ML estimates for possibly hypothetical materials

| formula | symmetry | functional | result |
|---|---|---|---|
| (100)-oriented PtAsP surface | P2_13 | ML-DFT (r2SCAN) | occupied surface-state energy referenced to the valence band top 0.31 eV |
| Zn7B2Ir4Pd3 | P63mc | ML-DFT (r2SCAN) | smallest eigenvalue of the unscreened plasma frequency tensor 3.2 eV |
| Ba2Au3S | C2/m | ML-DFT (r2SCAN) | real part of the dielectric constant at a wavelength of 633 nm 4 |
| MnGa3O6 | Ibca | ML-DFT (r2SCAN) | largest phonon band gap 0 cm^-1 |